Estimated by a model fitted to DFT

When Co(0001)/fluorite-type SrF₂(110) is calculated with surrogate r2SCAN+rVV10 (remark: this method failed a lab check: a work of adhesion's change between two substrates), the W_sep is 0.45 J/m^2.
When orthorhombic KCuO₂(010) on a B1 NaI(100) substrate is calculated with surrogate r2SCAN+rVV10, the W_sep is 0.16 J/m^2.
We ran surrogate r2SCAN+rVV10 on cubic YbHg(110) on a body-centered cubic Nb(110) substrate and found that its W_sep is 2.5 J/m^2.
When matlockite-type BaHCl(101) on a cubic LiBr(100) substrate is calculated with surrogate r2SCAN+rVV10, the W_sep is 0.32 J/m^2.
We ran surrogate r2SCAN+rVV10 on Cmcm CaAg(010) on Fm-3m Rh(100) and found that its W_sep is 2.89 J/m^2.
When cubic YZn(110) on a Pu2C3-type Y₂C₃(110) substrate is calculated with surrogate r2SCAN+rVV10, the W_sep is 2.06 J/m^2.
We ran surrogate r2SCAN+rVV10 on tetragonal BaSrTi₂O₆(110) [perovskite (100)] on a cubic Rb₂Se(110) substrate and found that its W_sep is 0.56 J/m^2.
We ran surrogate r2SCAN+rVV10 on tetragonal TiAl(110) on a tetragonal WSi₂(001) substrate and found that its W_sep is 3.5 J/m^2.
We ran surrogate r2SCAN+rVV10 on cubic V₃Ge(100) on a delafossite PtCoO₂(0001) substrate and found that its W_sep is 6.12 J/m^2.
When P6/mmm LaGa2(0001) on P-421c Pd4S(110) is calculated with surrogate r2SCAN+rVV10, the W_sep is 3.6 J/m^2.
When α-W(100) on a rhombohedral Ti₂O₃(11-20) substrate is calculated with surrogate r2SCAN+rVV10, the W_sep is 3.27 J/m^2.
When orthorhombic perovskite NaMgF₃(001) on an orthorhombic perovskite GdGaO₃(001) substrate is calculated with surrogate r2SCAN+rVV10, the W_sep is 2.38 J/m^2.